Neural-network predictions (not simulated directly).

When amorphous titanium lanthanum oxide (Ti0.73La0.27O1.865) is calculated with ML-r²SCAN+rVV10 (remark: a learned potential made the glass), the density is 4.73 g/cc.